## NbZnGe2(100) (P4/nmm)
ML-r2SCAN results
work function: 4.52 eV

## V9InBi2 (Cmcm)
ML-PBEsol results
shear modulus: 41.0 GPa

## In0.5625Ga0.4375As0.875P0.125/Cd0.4375Mg0.5625Se on ZnTe(110)
ML-HSE06 + SOC results
remark: this method failed a lab check
electron barrier from the first layer into the second: 0.78 eV

## Np4Pb3O16 (P-3m1), neutral O vacancy defect, O-rich conditions
ML-r2SCAN results
formation energy: 1.50 eV

## EuIn5P4 (Cmc21)
ML-r2SCAN+rVV10 results
plasma frequency: 0.75 eV

## BaZrN2 (P4/nmm), C incorporated on the N sublattice
ML-r2SCAN with HSE06 band edges results
remark: further charges may be stable
transition level above valence band (0/-1): 0.80 eV

## SrCrVO5 (C2/c), at 300 K
ML-r2SCAN+U results
isotopically pure lattice thermal conductivity: 4.5 W/(m K)

## RuTi3O8 (P-1), (010) surface, from the bulk band edges
ML-r2SCAN results
ionization energy: 6.15 eV

## Si15As11 (P2/m)
ML-r2SCAN results
mean lattice thermal conductivity with one isotope of each element at 300 K by the Boltzmann equation in r2SCAN: 23.5 W/(m K)

## ordered GaTe0.5Se0.5 (Cm)
ML-r2SCAN+rVV10 results
mean lattice thermal conductivity with one isotope of each element at 300 K by the Boltzmann equation in r2SCAN: 8.2 W/(m K)

## Ba2Hf7Sn5O24 (C2)
ML-HSE06 results
predicted band gap: 3.79 eV

## cubic pyrochlore Ca2Ta2O7, interstitial H
an ML model of the study of a defect (r2SCAN, against HSE06's band edges, with one trapped carrier's self-interaction removed) results
remark: further charges may be stable
defect's formation energy in mid-gap, under the growth that favours it: 0.60 eV